Estimated by a model fitted to DFT

At the surrogate r²SCAN+rVV10 level, orthorhombic Mo<sub>2</sub>C(101) on a cubic Ca(111) substrate shows a work of separation of 2.47 J/m².